Rough figures, taken from calculations and perturbed at random

approximate HSE06 run on GaN, nearest-neighbor S_N–S_N pair finished: complex binding energy for E_F = E_v + E_g/2 (energy cost of separating the pair) = -0.53 eV
approximate HSE06 run on baddeleyite-type HfO2, nearest-neighbor Y_Hf–F_O pair finished: complex binding energy for n-type limit, E_F = E_c (energy cost of separating the pair) = 0.37 eV